## tetragonal K2PtCl4(111) on orthorhombic LaYO3(100)
ML-r2SCAN+rVV10 with HSE06 band edges results
valence offset (film less substrate): -0.37 eV